Machine-learning estimates for materials that may not exist:

Within ML-hybrid DFT (HSE06), Ca7La16BeSn8O48 (space group P1) is found to have a predicted energy band gap of 5.50 eV.
Zn in Pd at 850 K was studied in ML-DFT (r2SCAN), where its grain boundary segregation free energy equals -0.11 eV.
Within ML-r²SCAN+rVV10, amorphous indium aluminum yttrium oxide (In0.94Al0.03Y0.03O1.5) (remark: a learned potential made the glass) is found to have a Young's modulus of 110 GPa.
Within ML-r²SCAN+rVV10, a dilute W solute in antimony (Sb) (space group #166) is found to have a ΔH_sol (elemental solute reference) of 3.23 eV.
Re solute in Pt at 450 K was studied in ML-DFT (r2SCAN), where its grain boundary segregation free energy equals -0.02 eV.
Within ML-DFT (r2SCAN), MnNb6Sn (space group #200) is found to have a plasma energy ħω_p of 2.80 eV.
Al5Na2Si (space group #140) was studied in ML-DFT-PBEsol, where its K0 equals 48.1 GPa.
C14H18N4O2 (space group #15) was studied in ML-r²SCAN+rVV10, where its electron effective mass m* equals 4.8 m_e.
Within ML-r²SCAN+rVV10, amorphous tantalum titanium germanium oxide (Ti/(Ta+Ti+Ge) = 0.12, Ge/(Ta+Ti+Ge) = 0.1) (remark: a learned potential made the glass) is found to have an energy of formation of -2.93 eV atom⁻¹.
Ba2F3O12P3RaZn3 (space group #2) was studied in ML-DFT (r2SCAN), where its ΔHf equals -2.81 eV atom⁻¹.
Within ML-DFT (r2SCAN), the (21-30) surface plane of CHf4N3 (space group #187) is found to have a surface formation energy of 2.36 J m⁻².
The (0001) surface plane of Co2H5Mg6Pd2 (space group #166) was studied in ML-DFT (r2SCAN), where its surface formation energy equals 0.83 J m⁻².
crystalline HfTiN2 in contact with Al2O3, with 4.5 interfacial O atoms per nm² was studied in ML-DFT (r2SCAN) (remark: a learned potential made the glass), where its work of separation W_sep without relaxation equals 4.41 J m⁻².
Within ML-r²SCAN with HSE06 band edges, an As vacancy defect (VAs) in As4Si11 (space group #216) (remark: further charges may be stable) is found to have a transition level ε(-/0) measured from the VBM of 0.67 eV.
Within ML-r²SCAN+rVV10 with HSE06 band edges, Fm-3m Yb(111) on Fm-3m PoO2(111) (remark: this method failed a lab check) is found to have a Schottky barrier to the conduction band of -0.19 eV.
Within ML-DFT (r2SCAN), BaSr2MgO4 (space group Cmmm) is found to have a predicted energy band gap of 2.91 eV.
Within ML-DFT (r2SCAN), the (102) surface plane of Cu2LiP2 (space group #139) is found to have an E_ads(O) from r2SCAN of -0.28 eV.
Within ML-hybrid DFT (HSE06), Mg3NbO5 (space group #1) is found to have a predicted energy band gap of 1.77 eV.
Within ML-DFT (r2SCAN), As and Ti on each other's sites in titanium diarsenide (TiAs2) (space group #70) (charge: 0) is found to have a formation energy of a pair of neighbouring anti-site defects of 3.83 eV.
Within ML-r²SCAN+U, ZnZrF6 (space group P-1) (at 300 K) is found to have a phonon thermal conductivity of the isotopically pure crystal of 1.89 W/m-K.
The (110) surface of Ca4Sn6O19 (space group I23) was studied in ML-DFT (r2SCAN), where its ionization energy equals 5.89 eV.
Pnma Ca3SiO(100) on I41/amd BaCu2O2(100) was studied in ML-r²SCAN+rVV10 (remark: this method failed a lab check), where its W_sep equals 1.56 J m⁻².
AuSr2 (space group #225) was studied in ML-DFT (r2SCAN), where its plasma energy ħω_p equals 3.85 eV.
amorphous Zn–As–Se (10 at.% Zn, 3 at.% As and 87 at.% Se) was studied in ML-r²SCAN+rVV10 (remark: a learned potential made the glass), where its Young's modulus equals 14.8 GPa.
P-3m1 Mg3Sb2(0001) on Pn-3m SiC2N4(111) was studied in ML-r²SCAN+rVV10 with HSE06 band edges, where its barrier height for holes going from Mg3Sb2 to SiC2N4 equals 3.37 eV.
CHfTi (space group #12) was studied in ML-DFT-PBEsol, where its K0 equals 142 GPa.
AlMg8P16Sn7 (space group #82) was studied in ML-HSEsol, where its ΔHf equals -0.37 eV atom⁻¹.
Within ML-r²SCAN+rVV10 with HSE06 band edges, Ir(111) on a MgF2(110) substrate is found to have a Schottky barrier to the conduction band of 3.59 eV.
Nb3U (space group #166) was studied in ML-DFT (r2SCAN), where its predicted energy band gap equals 0.00 eV.
Within ML-DFT (r2SCAN), the (2-1-13) surface plane of BiPt2Sb3 (space group #148) is found to have a surface formation energy of 0.84 J m⁻².
Within ML-DFT (r2SCAN), ScGa2/BAs(110) is found to have an energy per unit interface area of 0.64 J m⁻².
amorphous Ge31Si23Te46 was studied in ML-r²SCAN+rVV10 (remark: a learned potential made the glass), where its material density equals 4.80 g/cc.